1. CaxPb1−xZrO3 (x = 0.5)/Ba0.5Pb0.5Hf0.75Ti0.25O3 heterojunction grown on La0.5Y0.5Sc0.75Lu0.25O3(001): an ML model of a dielectric-dependent hybrid + spin-orbit coupling (remark: this method failed a lab check) valence band offset of Ca0.5Pb0.5ZrO3 with respect to Ba0.5Pb0.5Hf0.75Ti0.25O3 0.53 eV
2. β-Al0.75In0.5Ga0.75O3/β-(AlxGa1−x)2O3 (x = 0.75) heterojunction grown on β-Al0.5Ga1.5O3(010): an ML model of a dielectric-dependent hybrid + spin-orbit coupling (remark: this method failed a lab check) valence band offset of β-Al0.75In0.5Ga0.75O3 with respect to β-Al1.5Ga0.5O3 0.23 eV
3. SrxPb1−xZrO3 (x = 0.5)/YxBi1−xScO3 (x = 0.5) heterojunction grown on LaScO3(001): an ML model of a dielectric-dependent hybrid + spin-orbit coupling (remark: this method failed a lab check) valence band offset of Sr0.5Pb0.5ZrO3 with respect to Y0.5Bi0.5ScO3 0.05 eV
4. KxAg1−xNbO3 (x = 0.5)/CaTiO3 heterojunction grown on BaTiO3(001): an ML model of a dielectric-dependent hybrid + spin-orbit coupling (remark: this method failed a lab check) valence band offset of K0.5Ag0.5NbO3 with respect to CaTiO3 0.29 eV